Neural-network predictions for possibly hypothetical materials (not simulated directly)

[ML-DFT (r2SCAN)] body-centered tetragonal In, dilute-limit Bi incorporation: heat of solution with respect to the pure elemental solute = 0.36 eV
[ML-r2SCAN+rVV10] Ca2Al2S5 (2L) (remark: this method failed a lab check): work of adhesion = 0.257 J m⁻²